Estimates, from a fitted model

ML-estimated highest zone-centre phonon frequency [cm⁻¹]:
Hg4CN4: 1516
KAsH3NO3: 2348
ZnPS1.8Se1.2: 565
Na2Cr3O10: 985
Y2InFeO6: 650
Sr2NiOsO6: 730
Ba3HoOs2O9: 782
CaAl6H8O14: 2172